Predictions of a model fitted to DFT for known or invented materials (not calculations)

ML-r²SCAN with HSE06's shift run on amorphous 40.8La2O3·59.2MgO (remark: a learned potential made the glass; this method failed a lab check) finished: predicted Tauc band gap = 4.92 eV
ML-r²SCAN with HSE06's shift run on amorphous Zr50Nb35Ba15 oxide (remark: a learned potential made the glass; this method failed a lab check) finished: predicted Tauc band gap = 4.55 eV
ML-r²SCAN with HSE06's shift run on amorphous Ge6Se53Hf41 (remark: a learned potential made the glass; this method failed a lab check) finished: predicted Tauc band gap = 2.33 eV
ML-r²SCAN with HSE06's shift run on a-Ge37Si37Sb4Se22 (remark: a learned potential made the glass; this method failed a lab check) finished: predicted Tauc band gap = 0.82 eV
ML-r²SCAN with HSE06's shift run on amorphous 88.2SiO2·7.5Li2O·4.3CaO (remark: a learned potential made the glass; this method failed a lab check) finished: predicted Tauc band gap = 7.21 eV
ML-r²SCAN with HSE06's shift run on a-Hf0.44Ta0.33Si0.23O0.866N0.866 (remark: a learned potential made the glass; this method failed a lab check) finished: predicted Tauc band gap = 3.34 eV
ML-r²SCAN with HSE06's shift run on amorphous Hf37Sb15Se38Te10 (remark: a learned potential made the glass; this method failed a lab check) finished: predicted Tauc band gap = 1.79 eV
ML-r²SCAN with HSE06's shift run on a-Si0.57Ge0.43O1.66N0.226 (remark: a learned potential made the glass; this method failed a lab check) finished: predicted Tauc band gap = 4.87 eV